Machine-learning estimates for materials that may not exist (not first-principles results)

Within ML-DFT-r2SCAN, the (101) surface of Be23SnN16 (P1) is found to have a surface energy of 1.25 J/m².
amorphous Hf78Ni22 oxide was studied in ML-DFT-r2SCAN (remark: a learned potential made the glass), where its static dielectric constant equals 18.8.